Surrogate-model predictions

| compound | space group | case | method | remark | result |
|---|---|---|---|---|---|
| diamond-cubic Ge | - | diffusion of interstitial Si, q = 0 | ML-predicted DFT-HSE06 | - | migration barrier 0.68 eV |
| monoclinic ZrO2 | P21/c | Ga on O's site next to Sc on Zr's site | ML-predicted DFT-HSE06 | - | pairing energy ((Ga_O-Sc_Zr)⁰ formed from Ga_O¹⁺ + Sc_Zr¹⁻, positive = bound) 0.78 eV |
| hexagonal La2O3 | P-3m1 | C on O's site next to interstitial Fe | ML-estimated DFT-HSE06 | shallow levels aren't counted | (2+/1+) thermodynamic transition level above the valence band edge 2.86 eV |
| zinc-blende GaAs | - | diffusion of interstitial Ta, q = +2 | ML-DFT-r2SCAN | - | migration barrier 1.8 eV |
| bixbyite In2O3 | Ia-3 | Ba on In's site next to C on In's site | ML-DFT-HSE06 | shallow levels aren't counted | (1+/0) thermodynamic transition level above the valence band edge 0.97 eV |
| rutile GeO2 | - | C on the O site neighboring Sb on the Ge site | surrogate DFT-HSE06 | - | pairing energy ((C_O-Sb_Ge)⁰ formed from C_O¹⁻ + Sb_Ge¹⁺, positive = bound) 0.93 eV |
| corundum (Al2O3) | - | Be on the Al site neighboring C on the Al site | ML-predicted DFT-HSE06 | - | pairing energy (neutral pair from neutral constituents, positive = bound) 4.59 eV |
| wurtzite ZnO | - | Al on the Zn site neighboring an interstitial Ni atom | ML-predicted DFT-HSE06 | - | pairing energy (Fermi level at the conduction band minimum, positive = bound) -0.07 eV |